Estimated by a model fitted to DFT

Within ML-predicted HSE06, the 1NN complex of the Cl_O substitutional defect with one Mg atom in place of a host Sr atom in tetragonal SrTiO3 is found to have a complex binding energy, Cl_O(+1) + Mg_Sr(0) + h⁺ → Cl_O–Mg_Sr(+2) of 0.38 eV.
Interstitial Cr next to interstitial Zr in monoclinic ZrO2 (P21/c) was studied in estimated HSE06, where its reaction energy gain for Cr_i(0) + Zr_i(0) → Cr_i–Zr_i(0) equals 1.24 eV.
A single N atom replacing O and Te occupying one O site side by side in bixbyite In2O3 was studied in surrogate HSE06, where its pair binding energy (N_O(+2) + Te_O(+2) → N_O–Te_O(+4)) equals 0.53 eV.
The first-neighbour pair formed by a single Si atom replacing O and Mg occupying one Ge site in quartz-type GeO2 was studied in ML-predicted HSE06, where its binding energy (positive if they attract) (Mg_Ge(0) + Si_O(0) → Mg_Ge–Si_O(0)) equals 4.83 eV.